A fitted model's guesses for materials that may not exist (not calculations).

With ML-r2SCAN, we obtain for a (120)-oriented surface of AlInO₃ (space group P2/c) an ionization potential (IP) of 6.63 eV.